Neural-network predictions for materials that may not exist (not calculations).

- cubic CuI(110)/rhombohedral Bi2Se3(0001) interface: ML-r²SCAN+rVV10 (remark: this method failed a lab check) work per unit area to separate the interface into two free surfaces 0.16 J/m2
- Ti3Cu4 on AlGaN2(000-1): ML-r²SCAN interfacial energy γ -0.40 J/m2
- Er3MnAu2Al3 (P-62m, hexagonal): ML-r²SCAN bulk modulus B0 94 GPa
- LuBO2Te (Cmc21, orthorhombic): ML-r²SCAN (remark: without LO-TO splitting) highest-frequency Γ mode without LO–TO splitting 1576 cm^-1
- In0.75Ga0.25As/GaP on GaSb(001): ML-HSE06 + SOC (remark: this method failed a lab check) barrier height for holes going from the first layer to the second layer -0.08 eV
- Zr2Ti4Co16P7 (Fm-3m, cubic): ML-r²SCAN (remark: without LO-TO splitting) highest-frequency Γ mode without LO–TO splitting 475 cm^-1
- (101) V3Nb2B6 surface (Cmmm, orthorhombic): ML-r²SCAN specific surface energy 3.20 J/m2
- BaSrTiO4 (I4mm, tetragonal): ML-HSE06 ε_inf 4.37